{"compound": "Sn3Te4", "space_group": "I-43d, No. 220", "method": "ML-r2SCAN+rVV10", "optical reflectivity R at 550 nm [%]": 52}